Approximate values from a learned model for materials that may not exist (not first-principles results)

1. strontium tin phosphide (SrSn7P10) [P1, #1]: ML-r²SCAN below-gap reflectance 0.30
2. silver mercury tin sulfide (Ag2HgSnS4) [I-4, #82]: ML-r²SCAN hydrostatic piezoelectric strain coefficient (magnitude) 0.0 pC/N